Neural-network predictions for known or invented materials (not first-principles results):

1. Ir2Rh3 in I4/mmm: ML-r²SCAN formation enthalpy 0.00 eV atom⁻¹
2. IrSn2 on AlSb(110): ML-r²SCAN interfacial energy 0.63 J m-2